# Learned estimates of DFT results for possibly hypothetical materials (not calculations)

When K5Zn5Fe6Cu4 [#156] is calculated with ML-r2SCAN, the heat capacity per unit mass at constant volume and 298 K is 0.430 J/(g K).
When SrSn2Ge [#123] is calculated with ML-r2SCAN, the imaginary dielectric function ε2 (interband only) at 0.5 eV is 132.
We ran ML-r2SCAN on NbNiRhIr [#47] and found that its spin polarisation at the Fermi level is -44 %.
When Pd(111) on Al-ended Ti2AlN(0001) (211 MAX structure) is calculated with ML-r2SCAN+rVV10 (remark: this method failed a lab check), the interfacial work of adhesion (bounded above by 2γ of the metal) is 3.88 J m-2.